Rough figures, taken from calculations and perturbed at random

Within approximate r2SCAN, tin migration by the interstitial mechanism in MoS2 in P63/mmc (bulk 2H, charge +2) (remark: r2SCAN's barrier changed by -0.30 eV from the smaller supercell to the larger, so it may not be converged in the cell's size) is found to have a migration barrier (within the (0 0 1) plane) of 1.39 eV.

Mobile interstitial Zr [+4] in La2O3 in P-3m1 (hexagonal) was studied in approximate r2SCAN, where its migration barrier (within the (0 0 1) plane) equals 1.06 eV.

The -1 state of Sb atom at an interstitial site in AlAs in F-43m (zinc-blende) was studied in approximate r2SCAN (remark: In r2SCAN a form with the displaced host atom further from the guest, or the host further rearranged, lies up to 0.6 eV below the lowest compact form), where its migration barrier (in all three dimensions) equals 0.81 eV.

Interstitial Ta diffusion in BeO in P63mc (wurtzite, charge +5) was studied in approximate r2SCAN (remark: r2SCAN's barrier changed by +0.32 eV from the smaller supercell to the larger, so it may not be converged in the cell's size; In r2SCAN another form that isn't compact lies up to 0.2 eV below the one that the barrier counts from), where its long-range migration barrier (within the (0 0 1) plane) equals 2.28 eV.